Estimates from a network trained on simulations for possibly hypothetical materials (not simulated directly)

ML-DFT-r2SCAN predicts that Ag2MgO2 in I-42d, no. 122 has a shear modulus of 18.5 GPa.
ML-DFT-r2SCAN predicts that Lu2In5Si3Pd2 in Imma, no. 74 has a shear modulus of 36.3 GPa.